# Properties predicted by machine learning for possibly hypothetical materials (not simulated directly)

| Formula | Symmetry | Case | Functional | Remark | Result |
|---|---|---|---|---|---|
| Sn$_4$PbBa$_3$O$_{12}$ | R3m, #160 | native Sn interstitial, at the defect's most favorable μ limit | ML-r²SCAN with HSE06 band edges | further charges may be stable | ΔH$_f$ (E$_F$ = E$_{VBM}$ + E$_g$/2) 3.6 eV |
| PbO | Pbcm, #57 | N dopant on an O site, at the defect's most favorable μ limit | ML-r²SCAN+rVV10 with HSE06 band edges | further charges may be stable | ΔH$_f$ (E$_F$ = E$_{VBM}$ + E$_g$/2) 2.6 eV |
| ordered GeSe$_{0.75}$Te$_{0.25}$ | P-1, #2 | native Te interstitial, at the defect's most favorable μ limit | ML-r²SCAN+rVV10 with HSE06 band edges | further charges may be stable | ΔH$_f$ (E$_F$ = E$_{VBM}$ + E$_g$/2) 2.2 eV |
| orthorhombic perovskite ZrPbO$_3$ | Pbam, #55 | Tl dopant on a Pb site, at the defect's most favorable μ limit | ML-r²SCAN with HSE06 band edges | further charges may be stable | ΔH$_f$ (E$_F$ = E$_{VBM}$ + E$_g$/2) -0.2 eV |
| ordered Hf$_{0.75}$Ti$_{0.25}$S$_2$ | R-3m, #166 | N dopant on a S site, at the defect's most favorable μ limit | ML-r²SCAN+rVV10 with HSE06 band edges | further charges may be stable | ΔH$_f$ (E$_F$ = E$_{VBM}$ + E$_g$/2) 1.2 eV |
| TaTiYO$_6$ | P-3, #147 | H in an interstitial position, at the defect's most favorable μ limit | ML-r²SCAN with HSE06 band edges | further charges may be stable | ΔH$_f$ (E$_F$ = E$_{VBM}$ + E$_g$/2) 0.1 eV |
| SrMg2Sb2 | P-3m1 | interstitial Mg, in the growth that favours it most | ML-r²SCAN+rVV10 with HSE06 band edges | further charges may be stable | ΔH$_f$ (E$_F$ = E$_{VBM}$ + E$_g$/2) 0.8 eV |
| MoBr2 | R3m | interstitial Br, in the growth that favours it most | ML-r²SCAN+rVV10 with HSE06 band edges | further charges may be stable | ΔH$_f$ (E$_F$ = E$_{VBM}$ + E$_g$/2) 2.7 eV |
| ZrNBr | R-3m | interstitial Na, in the growth that favours it most | ML-r²SCAN+rVV10 with HSE06 band edges | further charges may be stable | ΔH$_f$ (E$_F$ = E$_{VBM}$ + E$_g$/2) 0.1 eV |
| VLaO$_3$ | P-31m, #162 | Mo dopant on a vanadium site | an ML model of the study of a defect (r²SCAN, against HSE06's band edges) | further charges may be stable | energy of formation of the defect with the Fermi energy at the gap centre, in the growth limit that favours it 0.1 eV |
| Cs$_2$KTaO$_8$ | I-42m, #121 | N dopant on an O site, at the defect's most favorable μ limit | ML-r²SCAN with HSE06 band edges | further charges may be stable | ΔH$_f$ (E$_F$ = E$_{VBM}$ + E$_g$/2) 2.9 eV |
| GeSe$_2$ | Fdd2, #43 | Pt in an interstitial position | an ML model of the study of a defect (r²SCAN, against HSE06's band edges, with one trapped carrier's self-interaction removed) | further charges may be stable | energy of formation of the defect with the Fermi energy at the gap centre, in the growth limit that favours it 1.5 eV |
| GaIn$_2$Cu$_3$Se$_6$ | C2, #5 | Mg dopant on a Cu site | an ML model of the study of a defect (r²SCAN, against HSE06's band edges) | further charges may be stable | energy of formation of the defect with the Fermi energy at the gap centre, in the growth limit that favours it 0.1 eV |
| ordered CdTe$_{0.75}$S$_{0.25}$ | Pmm2, #25 | H in an interstitial position, at the defect's most favorable μ limit | ML-r²SCAN+rVV10 with HSE06 band edges | further charges may be stable | ΔH$_f$ (E$_F$ = E$_{VBM}$ + E$_g$/2) 1.5 eV |
| Pa$_2$ScYO$_8$ | P4/mmm, #123 | Y antisite on the Pa site, at the defect's most favorable μ limit | ML-r²SCAN with HSE06 band edges | further charges may be stable | ΔH$_f$ (E$_F$ = E$_{VBM}$ + E$_g$/2) -0.3 eV |
| CsOH | Pnma, #62 | K dopant on a Cs site, at the defect's most favorable μ limit | ML-r²SCAN with HSE06 band edges | further charges may be stable | ΔH$_f$ (E$_F$ = E$_{VBM}$ + E$_g$/2) 0.2 eV |
| GeAsSe | Pnna, #52 | F in an interstitial position, at the defect's most favorable μ limit | ML-r²SCAN+rVV10 with HSE06 band edges | further charges may be stable | ΔH$_f$ (E$_F$ = E$_{VBM}$ + E$_g$/2) 1.2 eV |
| ordered InSb$_{0.5}$P$_{0.5}$ | P-4m2, #115 | P antisite on the In site, at the defect's most favorable μ limit | ML-r²SCAN+rVV10 with HSE06 band edges | further charges may be stable | ΔH$_f$ (E$_F$ = E$_{VBM}$ + E$_g$/2) 1.7 eV |
| MgV2O6 | C2/m | Rb on V's site | an ML model of the study of a defect (r²SCAN, against HSE06's band edges) | further charges may be stable | energy of formation of the defect with the Fermi energy at the gap centre, in the growth limit that favours it 6.0 eV |
| columbite Ta$_2$CdO$_6$ | - | native O interstitial, at the defect's most favorable μ limit | ML-r²SCAN with HSE06 band edges | further charges may be stable | ΔH$_f$ (E$_F$ = E$_{VBM}$ + E$_g$/2) 2.8 eV |
| Fe$_2$GeS$_4$ | P-42m, #111 | vacant S site, at the defect's most favorable μ limit | ML-r²SCAN+rVV10 with HSE06 band edges | further charges may be stable | ΔH$_f$ (E$_F$ = E$_{VBM}$ + E$_g$/2) 1.6 eV |
| RuTe$_2$ | Pnnm, #58 | N dopant on a Te site, at the defect's most favorable μ limit | ML-r²SCAN with HSE06 band edges | further charges may be stable | ΔH$_f$ (E$_F$ = E$_{VBM}$ + E$_g$/2) 4.7 eV |
| orthorhombic Ca$_2$Ge | - | Zn dopant on a Ge site, at the defect's most favorable μ limit | ML-r²SCAN with HSE06 band edges | further charges may be stable | ΔH$_f$ (E$_F$ = E$_{VBM}$ + E$_g$/2) 0.7 eV |
| AgCd2AlTe4 | I-42m | Hg on Al's site, in the growth that favours it most | ML-r²SCAN+rVV10 with HSE06 band edges | further charges may be stable | ΔH$_f$ (E$_F$ = E$_{VBM}$ + E$_g$/2) 0.3 eV |
| K2PdSi5S12 | P4/nbm | Al on Si's site | an ML model of the study of a defect (r²SCAN+rVV10, against HSE06's band edges, with one trapped carrier's self-interaction removed) | further charges may be stable | energy of formation of the defect with the Fermi energy at the gap centre, in the growth limit that favours it 0.4 eV |
| Sr$_2$SbF | P2$_1$/c, #14 | Sn dopant on a Sb site, at the defect's most favorable μ limit | ML-r²SCAN+rVV10 with HSE06 band edges | further charges may be stable | ΔH$_f$ (E$_F$ = E$_{VBM}$ + E$_g$/2) 0.6 eV |
| Gd$_2$O$_2$Se | P-3m1, #164 | native Gd interstitial, at the defect's most favorable μ limit | ML-r²SCAN with HSE06 band edges | further charges may be stable | ΔH$_f$ (E$_F$ = E$_{VBM}$ + E$_g$/2) 3.7 eV |
| SnKPS$_4$ | P2$_1$/c, #14 | vacant Sn site, at the defect's most favorable μ limit | ML-r²SCAN with HSE06 band edges | further charges may be stable | ΔH$_f$ (E$_F$ = E$_{VBM}$ + E$_g$/2) 0.1 eV |
| CdAg$_2$GeSe$_3$S | Cm, #8 | H in an interstitial position | an ML model of the study of a defect (r²SCAN+rVV10, against HSE06's band edges) | further charges may be stable | energy of formation of the defect with the Fermi energy at the gap centre, in the growth limit that favours it 1.2 eV |
| ordered Mg$_{0.25}$Hg$_{0.75}$Te | P-43m, #215 | Li dopant on a Mg site, at the defect's most favorable μ limit | ML-r²SCAN+rVV10 with HSE06 band edges | further charges may be stable | ΔH$_f$ (E$_F$ = E$_{VBM}$ + E$_g$/2) 0.3 eV |
| monoclinic RhSrBa2O6 | C2/m | Rh vacancy, optimal growth conditions for forming the defect | ML-r²SCAN with HSE06 band edges | further charges may be stable | ΔH$_f$ (E$_F$ = E$_{VBM}$ + E$_g$/2) 4.5 eV |
| Be$_4$SrO$_5$ | P2$_1$/c, #14 | vacant Sr site, at the defect's most favorable μ limit | ML-r²SCAN with HSE06 band edges | further charges may be stable | ΔH$_f$ (E$_F$ = E$_{VBM}$ + E$_g$/2) 0.1 eV |